Estimates, from a fitted model

# ML-estimated lowest direct gap [electron-volts]; ML-estimated nanoindentation hardness [HV]; ML-estimated enthalpy of formation ΔH_f [eV/atom]; ML-estimated linear thermal expansion coefficient [ppm/K]
cubic Cu0.71Ag0.29In5S8 (Fd-3m) is 1.6, 290, -0.69, 10.3
Be2Cs2Si2O7 is 6.6, 771, -2.95, 13.0
Sc2Se3 is 1.6, 350, -1.91, 12.2
NdPO is 1.4, 740, -2.55, 10.2
Lu3YO6 is 5.8, 1100, -3.91, 8.0
Sr2B2S5 is 3.3, 280, -1.40, 14.7
Zr7SrS3N8 is 2.2, 1300, -1.92, 7.8
CeSeBr is 2.1, 180, -2.26, 16.1